Surrogate-model predictions

[surrogate r2SCAN+rVV10] Im-3m Nb(111) on P63/mmc BN(0001) (remark: this method failed a lab check: work of separation): ideal work of separation = 0.6 J/m2
[surrogate r2SCAN+rVV10] Nb₃Si₂ (100) (P4/mbm) on a Ge (111) (Fd-3m) substrate (remark: this method failed a lab check: work of separation): ideal work of separation = 2.8 J/m2
[surrogate r2SCAN+rVV10] I4/mcm Hf2Si(101) on Im-3m W(110): ideal work of separation = 4.2 J/m2
[surrogate r2SCAN+rVV10] CaTi₂O₄ (010) (Cmcm) on a Si (111) (Fd-3m) substrate (remark: this method failed a lab check: work of separation): ideal work of separation = 2.1 J/m2